{"compound": "Ga2GeAs2", "space_group": "Cmme, orthorhombic", "system": "point defect Ga_{Ge}", "method": "ML-r2SCAN+rVV10 with HSE06 band edges", "remark": "further charges may be stable", "E(0/−) - E_VBM [eV]": 0.00}
{"compound": "C14H8Au2N6O", "space_group": "C2/c, monoclinic", "system": "point defect v_{N}", "method": "ML-r2SCAN+rVV10 with HSE06 band edges", "remark": "further charges may be stable", "E(0/−) - E_VBM [eV]": 1.81}
{"compound": "LiBSe2O8", "space_group": "P-4, tetragonal", "system": "point defect Be_{B}", "method": "ML-HSE06 hybrid DFT", "remark": "further charges may be stable", "E(0/−) - E_VBM [eV]": 1.23}
{"compound": "Al4HgAs4Se", "space_group": "R3m, rhombohedral", "system": "point defect v_{Se}", "method": "ML-r2SCAN with HSE06 band edges", "remark": "further charges may be stable", "E(0/−) - E_VBM [eV]": 1.38}